Estimates, from a fitted model

# ML-estimated high-frequency dielectric constant; ML-estimated volume per atom [Å³]
ScH3 7.4 7.72
YAgSe2 7.2 24.8
I6 S1 6.9 40.8
titanium platinum oxide (Ti3PtO8) 6.7 10.65
Al0.94In0.06N 4.28 10.73
HgAs2Se4 11.1 25.5
gallium tin oxide (Ga2Sn2O7) 3.81 11.23
NaI0.6Br0.4 2.93 31.2
Ce1 Ge12 Ru4 23.1 17.01
Be2 Ge1 P4 Si1 8.9 16.95
yttrium vanadium tin oxide (YVSnO6) 4.24 12.50
B0.0336Al0.5264Mg0.03Ga0.41N (space group P6_3mc) 4.49 10.78
lead nickel manganese oxide (Pb3NiMn2O9) 7.2 11.82
samarium lutetium oxide (SmLuO3) 4.13 13.96
B0.99Br0.01N 4.11 7.23
cesium gallium fluoride (Cs10Ga3F19) 2.12 21.3
Cd3 Se1 Te2 6.9 31.4
O10 Si3 Sr4 2.76 14.76
Al0.6016Ge0.0384In0.13Ga0.23N (space group P6_3mc) 4.61 11.36
boron selenide 5.7 22.0
Pb0.39Sn0.61Se 27.6 27.7
CaAl2B2O7 2.33 12.84
Co2 O10 P2 Tb1 Y1 3.25 11.78
aluminum indium nitride (Al0.63In0.37N) 4.81 12.04
Co1 K1 O8 Se2 3.10 14.42
H2 I5 Rb3 3.08 38.8
potassium neodymium molybdenum oxide (K3NdMo3O12) 3.15 17.02
barium indium oxide (Ba3In4O9) (space group P-1) 4.12 15.78
Fe1 K1 Mo2 O8 3.72 16.38
Si0.93Bi0.07 14.5 20.8
SnGe2Se6 6.8 28.0
SnV4S8 12.7 18.09